In place of calculations or measurements, all entries below give a machine-learned model's estimate of what the named method would yield. Some random noise has been added.

Within the ML-HSE06 approximation, the E<sub>b</sub> for neutral defects (energy released on pairing) for the complex formed by Li on a lattice site and a W interstitial in Si-I takes the value about 2.8 eV.
In the case of interstitial B next to interstitial Co in diamond-cubic Ge (Fd-3m), the association energy (energy released on pairing) for neutral defects from ML-HSE06 is 1.75 eV.
Within the ML-HSE06 approximation, the trap binding energy (last interstitial only, all species neutral, positive if trapped) for the Ru interstitial trapped by a cluster of two As substituted next to a vacancy in diamond-cubic Ge (Fd-3m) takes the value 3.5 eV.
According to ML-HSE06, the binding energy of the complex (energy cost of separating the pair) for neutral pair from neutral constituents for H in an interstitial position neighboring Co in an interstitial position in zinc blende Si0.5Ge0.5 (ordered alloy phase) equals about 1.8 eV.
The ML-HSE06 binding energy (positive if they attract) (between neutral defects) for Cu on Ge's site next to Mn on Ge's site in zinc-blende SiGe (F-43m, an ordered alloy) is 0.46 eV.
For Nbᵢ–Niᵢ in zincblende SiGe (an ordered alloy), the ML-HSE06 binding energy (neutral defects, positive means attraction) is 1.0 eV.
ML-HSE06 puts the binding energy (> 0 is attractive) for neutral defects for interstitial zirconium adjacent to a hydrogen atom occupying a silicon lattice site in zinc-blende Si0.5Ge0.5 (an ordered alloy) at 3.3 eV.
The pairing energy (neutral pair from neutral constituents, positive = bound) for a nearest-neighbor Ni_i–Sc_i pair in zinc-blende Si0.5Ge0.5 (F-43m, atomically ordered alloy), according to ML-HSE06, is about 1.3 eV.
